These calculated values have been blurred a little, so none is exact

- α-Al2O3 in R-3c, complex of gallium replacing an aluminum atom and substitutional hafnium on the aluminum sublattice: approximate HSE06 (remark: some electrons of Ga_Al–Hf_Al(-3) may be the host's own) energy of the -1/-3 transition above the valence band top 8.11 eV
- α-quartz SiO2, hafnium atom occupying a silicon site next to an extra, interstitial oxygen atom: approximate HSE06 (remark: Hf_Si–O_i(+1) is lower with its parts further apart) ε(+2/+1) − E_V 1.38 eV
- wurtzite GaN, As on the N sublattice adjacent to a vacant N site: approximate HSE06 location of ε(+1/0) above the valence band edge 3.07 eV